Surrogate-model predictions

Crystal, Functional, Remark, Work of separation [J/m2]
Fm-3m Th(100) on P42/mnm MgF2(110), estimated r²SCAN+rVV10, this method failed a lab check: work of separation, 0.84
P-6m2 LiPd(10-11) on Fm-3m MgO(100), estimated r²SCAN+rVV10, this method failed a lab check: work of separation, 0.81
P63/mmc La(0001) on Pm-3m PrB6(111), estimated r²SCAN+rVV10, -, 2.19
P4/mmm MnAl(001) on Pm-3m TiTc(100), estimated r²SCAN+rVV10, -, 5.02